ZrMnSn2Te6 in No. 38 was studied in ML-r2SCAN+rVV10, where its d ln M/d ln V equals 0.21. CaCuGe3 in Cmmm was studied in ML-r²SCAN, where its d ln M/d ln V equals 1.07. Ba6Sr2Ru in No. 71 was studied in ML-r²SCAN, where its d ln M/d ln V equals 0.22. CrPd6Pt2 in No. 2 was studied in ML-r²SCAN, where its d ln M/d ln V equals 0.95. LaAl5Tl2Cr in P4/mmm was studied in ML-r²SCAN, where its d ln M/d ln V equals 1.30. Within ML-r²SCAN, Fe2Ba2La in C2/m is found to have a d ln M/d ln V of 0.34. Ir6Ni5Ge in No. 65 was studied in ML-r²SCAN, where its d ln M/d ln V equals 4.05. Within ML-r²SCAN, Cu12Te8Se3S in No. 12 is found to have a d ln M/d ln V of 2.39. Ti2MnPt2CuAl2 in No. 115 was studied in ML-r²SCAN, where its d ln M/d ln V equals 1.27. Within ML-r²SCAN, CuPd3Al2 in No. 123 is found to have a d ln M/d ln V of 1.16. Within ML-r2SCAN+U, NaGdCoMoO6 in No. 4 is found to have a d ln M/d ln V of 0.03. CuNi6ZnO8 in P4/mmm was studied in ML-r²SCAN, where its d ln M/d ln V equals 0.24. LaCrIrGe2 in No. 129 was studied in ML-r²SCAN, where its d ln M/d ln V equals 0.76. Within ML-r2SCAN+U, LaCu3FeTc3O12 in No. 148 is found to have a d ln M/d ln V of 0.22. Within ML-r²SCAN, Ti3Co2Zn in No. 123 is found to have a d ln M/d ln V of 1.45. Pd3VW2 in P4/mmm was studied in ML-r²SCAN, where its d ln M/d ln V equals 3.73.